Q: What does ML-r2SCAN+rVV10 give for CuAu-I-type MnPt(110)/orthorhombic Pt<sub>2</sub>Ge<sub>3</sub>(100) (remark: this method failed a lab check)?
A: The work of separation is 3.17 J/m².

Task: estimate the ML-r2SCAN+rVV10 result for cubic MgTe<sub>2</sub>(100)/cubic Mg<sub>3</sub>NF<sub>3</sub>(100) (remark: this method failed a lab check).
Answer: work of separation 0.47 J/m²

Task: estimate the ML-r2SCAN+rVV10 result for Cmcm MgTi2O5(001) on I-42d CuGaSe2(110) (remark: this method failed a lab check).
Answer: work of separation 0.72 J/m²

Q: What does ML-r2SCAN+rVV10 give for tetragonal Cr<sub>5</sub>B<sub>3</sub>(112)/trigonal AlPO<sub>4</sub>(0001) (remark: this method failed a lab check)?
A: The work of separation is 2.62 J/m².

Task: estimate the ML-r2SCAN+rVV10 result for I41/amd Mo2N(001) on P4/mmm CoPt(001) (remark: this method failed a lab check).
Answer: work of separation 3.92 J/m²

Q: What does ML-r2SCAN+rVV10 give for fcc Cu(110)/trigonal CaZn<sub>2</sub>As<sub>2</sub>(0001) (remark: this method failed a lab check)?
A: The work of separation is 1.86 J/m².

Task: estimate the ML-r2SCAN+rVV10 result for rhombohedral Ti<sub>2</sub>O<sub>3</sub>(01-12)/cubic BaTe(100) (remark: this method failed a lab check).
Answer: work of separation 0.73 J/m²

Task: estimate the ML-r2SCAN+rVV10 result for rhombohedral RbTbS<sub>2</sub>(10-14)/orthorhombic BaI<sub>2</sub>(001), fit 2 (remark: this method failed a lab check).
Answer: work of separation 0.43 J/m²

Q: What does ML-r2SCAN+rVV10 give for orthorhombic NbB(010)/α-Co<sub>2</sub>Si(101) (remark: this method failed a lab check)?
A: The work of separation is 5.32 J/m².

Q: What does ML-r2SCAN+rVV10 give for orthorhombic Sc<sub>2</sub>Se<sub>3</sub>(001)/cubic RbAu(110) (remark: this method failed a lab check)?
A: The work of separation is 0.71 J/m².

Q: What does ML-r2SCAN+rVV10 give for face-centered cubic Pd(110)/cubic HfO<sub>2</sub>(111) (remark: this method failed a lab check)?
A: The work of separation is 1.34 J/m².

Task: estimate the ML-r2SCAN+rVV10 result for cubic CdS(110)/orthorhombic GeSe(100) (remark: this method failed a lab check).
Answer: work of separation 0.32 J/m²

Task: estimate the ML-r2SCAN+rVV10 result for rhombohedral AlF<sub>3</sub>(10-14)/orthorhombic Sb<sub>2</sub>S<sub>3</sub>(100) (remark: this method failed a lab check).
Answer: work of separation 0.41 J/m²

Task: estimate the ML-r2SCAN+rVV10 result for Cmcm InVO4(010) on I4/mcm BaTe2(101) (remark: this method failed a lab check).
Answer: work of separation 1.17 J/m²

Task: estimate the ML-r2SCAN+rVV10 result for R-3m Ba3Nb2O8(0001) on Pm-3m LiTl(100), fit 4 (remark: this method failed a lab check).
Answer: work of separation 0.82 J/m²

Q: What does ML-r2SCAN+rVV10 give for cubic SrF<sub>2</sub>(110)/tetragonal Ni<sub>3</sub>P(100), fit 3 (remark: this method failed a lab check)?
A: The work of separation is 0.78 J/m².

Task: estimate the ML-r2SCAN+rVV10 result for Fm-3m Ca(110) on Pn-3m SiC2N4(110) (remark: this method failed a lab check).
Answer: work of separation 1.42 J/m²

Q: What does ML-r2SCAN+rVV10 give for trigonal La<sub>2</sub>O<sub>2</sub>Se(0001)/tetragonal MnAl(001) (remark: this method failed a lab check)?
A: The work of separation is 1.53 J/m².

Task: estimate the ML-r2SCAN+rVV10 result for trigonal ZrS<sub>2</sub>(0001)/Mn5Si3-type Ti<sub>5</sub>Si<sub>3</sub>(10-10) (remark: this method failed a lab check).
Answer: work of separation 2.41 J/m²

Q: What does ML-r2SCAN+rVV10 give for tetragonal CoPt(101)/cubic ZrO<sub>2</sub>(111) (remark: this method failed a lab check)?
A: The work of separation is 1.39 J/m².

Q: What does ML-r2SCAN+rVV10 give for P42/ncm AuI(001) on Pm-3m BaSnO3(110) (remark: this method failed a lab check)?
A: The work of separation is 0.28 J/m².

Q: What does ML-r2SCAN+rVV10 give for Pm-3m CsHgF3(100) on Fm-3m ZrO2(110), fit 2 (remark: this method failed a lab check)?
A: The work of separation is 1.83 J/m².

Task: estimate the ML-r2SCAN+rVV10 result for B1 KF(100)/trigonal GeO<sub>2</sub>(10-10) (remark: this method failed a lab check).
Answer: work of separation 0.90 J/m²

Q: What does ML-r2SCAN+rVV10 give for R-3m KLaTe2(0001) on Pbcn AlTaO4(001) (remark: this method failed a lab check)?
A: The work of separation is 0.27 J/m².